Estimated by a model fitted to DFT

Formula & Functional & Remark & Work of separation [J/m2] \\
\hline
P4/mbm V3B2(100) on Fm-3m LiBr(110) & ML-r²SCAN+rVV10 & this method failed a lab check: work of separation & 1.24 \\
film of HoTl(110) on Si$_{3}$Ge(112) [diamond structure (110)] & ML-r²SCAN+rVV10 & this method failed a lab check: work of separation & 2.44 \\
Pmc21 AlGaN2(110) [wurtzite (10-10)] on Pna21 ZnSiN2(100) & ML-r²SCAN+rVV10 & - & 4.51 \\
film of LuVO$_{4}$(110) on CaSb$_{2}$O$_{6}$(11$\bar{2}$0) & ML-r²SCAN+rVV10 & - & 1.49 \\